Estimates for ideal, clean interfaces

ML-estimated r²SCAN+rVV10 gives a film of LaPt2 (110) on V3Ge (110) a separation work of 4.2 J/m^2.
ML-estimated r²SCAN+rVV10 gives AgMg(110) on NbO(110) (niobium monoxide structure) (remark: this method has passed no lab check, and failed one on pairs that react) an ideal work of separation (W_sep) of 2.1 J/m^2.
ML-estimated r²SCAN+rVV10 predicts that a film of Sc2S3 (001) on CuGaS2 (110) has a separation work of 1.2 J/m^2.
ML-estimated r²SCAN+rVV10 predicts that P63/m Nb3Se4(10-10) on P-3m1 Li2CeP2(0001) (remark: this method failed a lab check: work of separation) has a separation work of 1 J/m^2.
ML-estimated r²SCAN+rVV10 predicts that a film of Ti2O3 (11-20) on Nb (110) has a separation work of 2.9 J/m^2.
ML-estimated r²SCAN+rVV10 predicts that a film of AlTi4N3 (0001) on ZrW2 (111) has a separation work of 5.3 J/m^2.
ML-estimated r²SCAN+rVV10 gives a film of LuN (100) on cubic GaN (110) a separation work of 1.1 J/m^2.
ML-estimated r²SCAN+rVV10 predicts that a film of TiSb2 (112) on Ca2Pt3O8 (0001) (remark: this method failed a lab check: work of separation) has a separation work of 2.1 J/m^2.
ML-estimated r²SCAN+rVV10 gives Fm-3m Ag(100) on Fm-3m CdF2(110) (remark: this method failed a lab check: work of separation) a separation work of 0.9 J/m^2.
ML-estimated r²SCAN+rVV10 gives a film of LuIr2 (111) on Co2FeAl (111) a separation work of 3.9 J/m^2.
ML-estimated r²SCAN+rVV10 predicts that a film of CsS (101) on AlGaN2 (100) [wurtzite (11-20)] has a separation work of 0.4 J/m^2.
ML-estimated r²SCAN+rVV10 gives a film of BaHBr (001) on SrMg2N2 (0001) a separation work of 0.3 J/m^2.